Calculated results with some random noise added

approximate HSE predicts that Be on Ga's site next to S on O's site in beta-Ga2O3 (C2/m) has a transition level above valence band (+3/+1) of 1.3 eV.
approximate HSE predicts that Pd on Si's site next to interstitial H in diamond cubic Si (Fd-3m) has a transition level above valence band (+1/0) of 0.21 eV.
approximate HSE predicts that Ti on Zr's site next to interstitial O in monoclinic ZrO2 (P21/c) (remark: the host may rearrange around Ti_Zr–O_i(-3)) has a binding energy (positive if they attract) (Ti_Zr(-1) + O_i(-2) → Ti_Zr–O_i(-3)) of 0.53 eV.
approximate HSE predicts that a substitutional Mg impurity at the Si site paired with interstitial Cu (Mg_Si–Cu_i) in quartz (SiO2) (P3221, No. 154) (remark: Mg_Si–Cu_i(0) can rearrange into a lower defect; Mg_Si–Cu_i can rearrange into a lower defect) has a transition level above valence band (0/-1) of 3.73 eV.
approximate HSE predicts that a substitutional Cl impurity at the C site paired with a substitutional P impurity at the Si site (Cl_C–P_Si) in 4H-SiC has a binding energy (positive if they attract) (between neutral defects) of 2.28 eV.
approximate HSE gives a substitutional Al impurity at the Hf site paired with a substitutional Si impurity at the Hf site (Al_Hf–Si_Hf) in ferroelectric orthorhombic HfO2 a binding energy (positive if they attract) (Al_Hf(0) + Si_Hf(0) → Al_Hf–Si_Hf(0)) of 0.66 eV.
approximate HSE gives a substitutional Si impurity at the As site paired with a substitutional Sn impurity at the Ga site (Si_As–Sn_Ga) in zinc-blende GaAs (F-43m, No. 216) a binding energy (positive if they attract) (Si_As(-1) + Sn_Ga(+1) → Si_As–Sn_Ga(0)) of 0.27 eV.
approximate HSE predicts that Te-vacancy-assisted migration of Te-site P in cubic ZnTe (F-43m, No. 216) (zinc-blende, +1 charge state) has a migration barrier (in all three dimensions) of 2.36 eV.
approximate HSE gives a substitutional Al impurity at the Mg site paired with a substitutional Li impurity at the Mg site (Al_Mg–Li_Mg) in periclase (MgO) a binding energy (positive if they attract) (between neutral defects) of 6.66 eV.
approximate HSE gives a substitutional Ge impurity at the Al site paired with a substitutional Zr impurity at the Al site (Ge_Al–Zr_Al) in alpha-Al2O3 a transition level above valence band (-1/-2) of 6.8 eV.
approximate HSE gives La on Hf's site next to a vacancy of O in HfSiO4 (I41/amd) a binding energy (positive if they attract) (La_Hf(-1) + v_O(+2) → La_Hf–v_O(+1)) of 1.25 eV.
approximate HSE gives C on O's site in hexagonal La2O3 (P-3m1) a transition level below conduction band (-1/-2) of 1.13 eV.